## (110)-oriented AlZrSbO$_6$ surface (P4$_2$nm, tetragonal)
ML-r²SCAN results
ionization potential: 7.7 eV

## Hf$_2$ZrGeO$_8$ (I$\bar{4}$2m, tetragonal)
ML-HSE results
predicted band gap: 6.1 eV

## Sr3PtGa10O20 (C2/m)
ML-HSE results
predicted band gap: 3.9 eV

## CoMgGa2 (P4/mmm), (102) surface
ML-RPBE results
adsorption energy of OH by RPBE: -0.8 eV

## Ta7(P2O7)8 (P-1)
ML-HSE results
predicted band gap: 0.4 eV

## Mg$_3$Se$_2$S (Cc, monoclinic), Al-for-Mg substitution (AlMg)
an ML model of the study of a defect (r2SCAN+rVV10, against HSE06's band edges, with one trapped carrier's self-interaction removed) results
remark: further charges may be stable
defect's formation energy in mid-gap, under the growth that favours it: -0.5 eV

## antimony trisulfide (Sb$_2$S$_3$) (C2/m, monoclinic), Sn-for-Sb substitution (SnSb)
ML-r2SCAN+rVV10 with HSE06 band edges results
remark: further charges may be stable
transition level above valence band (+1/0): 0.6 eV

## (10$\bar{1}$4)-oriented Li$_8$PuO$_6$ surface (R$\bar{3}$, rhombohedral)
ML-r²SCAN results
ionization potential: 3.1 eV